Provenance: each value below was estimated by a machine-learned model emulating the named method, and none was calculated or measured. Some random noise has been added.

Modelling Na at an interstitial site in the first coordination shell of the In_Ga substitutional defect in zinc-blende GaAs with surrogate HSE06, one finds that the binding energy (energy released when two neutral defects form a neutral pair) is 0.5 eV.
The short answer is that the surrogate HSE06 defect-defect binding energy for a pair of adjacent defects in GaP (F-43m) comprising Au at an interstitial site and N substituting for P (remark: all defects neutral) is 0.8 eV.
For F at an interstitial site and substitutional Ag on the Ge site on neighbouring sites in SiGe, ordered as zinc blende (the real alloy is random), we find the surrogate HSE06 binding energy (energy released when two neutral defects form a neutral pair) to be 1.4 eV.
When the Te_O substitutional defect and the Cr-on-Al substitution side by side in θ-Al2O3 (remark: all defects neutral) is treated with surrogate HSE06, the binding energy is 1.74 eV.
Using surrogate HSE06, we find that the defect-defect binding energy for a defect pair in SiGe, ordered as zinc blende (the real alloy is random) with Na at an interstitial site next to Bi at a site normally held by Ge (remark: all defects neutral) is about 0.6 eV.
For a system consisting of Zr at an interstitial site at an interface site in the PdIn/Ge(001) stack (remark: an idealized interface), the surrogate r2SCAN interface segregation energy is about -2.10 eV.
The surrogate HSE06 defect-pair binding energy (all species neutral, positive for attraction) for In on the Ga sublattice in the first coordination shell of a vacant Ga site in zinc-blende GaSb is 0.43 eV.
In this work, the interface segregation energy (lowest-energy interface site minus semiconductor bulk site) for Ni at an interstitial site at an interface site in the Y2C (relaxed from COD 1531888)/Si(001) stack (remark: an idealized interface) at the surrogate r2SCAN level is -2.0 eV.
For a system consisting of Be substituting for Si placed at the Zr2Si-on-SiGe(001) interface (remark: an idealized interface), the surrogate r2SCAN dopant segregation energy is -1.1 eV.
Density functional theory with surrogate HSE06 puts the neutral-pair binding energy (positive when the pair is more stable than its separate neutral parts) for F at a site normally held by Si and Be on the Ge sublattice in adjacent positions in the SiGe (F-43m) lattice at about 2.24 eV.
For a single Zn interstitial directly beside the Zn_i defect in Si (Fd-3m), the neutral complex binding energy at the surrogate HSE06 level of theory is about 1.03 eV.
Entry for one La atom in place of a host Mg atom and one C atom in an interstitial position on neighbouring sites in MgO: surrogate HSE06 pair dissociation energy (energy needed to split the neutral pair into isolated neutral defects) = about 4.65 eV.
The surrogate HSE06 binding energy (energy released when two neutral defects form a neutral pair) for a complex of substitutional Cd on the Hf site and substitutional Bi on the O site at nearest-neighbour separation in polar orthorhombic HfO2 is 3.9 eV.
